Estimates, from a fitted model

For each compound: ML-estimated band gap [electron volts]; ML-estimated volume per atom [Å³]; ML-estimated enthalpy of formation ΔH_f [eV/atom]; ML-estimated α_L [ppm/K]
Pr3Cl2.94Br0.06WO6 [P63/m] is 3.51, 15.64, -3.10, 12.4
Y₃NaSi₂O₈F₂ is 6.97, 12.36, -3.65, 9.1
B₄C₀.₅N₀.₅ is 2.49, 7.30, -0.30, 5.3
copper gallium tin selenide Cu₂Ga₂SnSe₆ is 1.26, 23.7, -0.54, 10.0
TlNbGe₃O₉ is 3.82, 15.37, -2.01, 4.8
thallium cadmium telluride Tl₂Cd₃Te₄ is 1.30, 31.5, -0.40, 16.3
sodium beryllium magnesium arsenide NaBe₀.₉₅Mg₀.₀₅As is 1.57, 19.16, -0.47, 20.2
copper indium aluminum selenide CuIn₀.₉Al₀.₁Se₂ is 1.11, 24.0, -0.55, 8.5
tetragonal CuYSO [P4/nmm, No. 129] is 2.99, 15.33, -2.30, 13.4
HfTe₀.₆Se₁.₄ is 0.63, 26.4, -1.33, 12.1
Cs2GdI6Na is 3.40, 45.6, -1.70, 33.2
Ba2NdO6Ta is 4.36, 15.78, -3.42, 7.2
hexagonal molybdenum tungsten sulfide Mo₀.₂₇W₀.₇₃S₂ [P6₃/mmc, No. 194] is 2.04, 17.72, -0.92, 7.1
cubic magnesium calcium nitride Mg₁.₅Ca₁.₅N₂ [Ia3̄, No. 206] is 2.67, 14.84, -0.97, 11.8
platinum phosphide Pt₀.₀₁P₀.₉₉ is 0.46, 20.0, -0.05, 9.8
trigonal titanium manganese iodide Ti₀.₂Mn₀.₈I₂ [P3̄m1, No. 164] is 3.17, 34.8, -0.80, 23.3
Ba0.96Sr0.04BrI is 5.47, 37.3, -2.39, 32.5
I3Sc is 2.76, 38.3, -1.40, 24.7
trigonal Sn₀.₂Ge₀.₈S₂ [P3̄m1, No. 164] is 3.04, 24.9, -0.45, 10.1
OAgS₂ is 2.64, 19.22, -0.37, 18.4
orthorhombic lithium niobium silver sulfide Li₂NbAgS₄ [Fddd, No. 70] is 2.67, 23.0, -1.04, 17.4
NiGeO₃ is 3.77, 9.82, -1.72, 9.0
NaNb3Sb4O12 is 2.84, 14.91, -2.12, 12.9
Cd3AsSe4I is 2.14, 28.0, -0.49, 15.7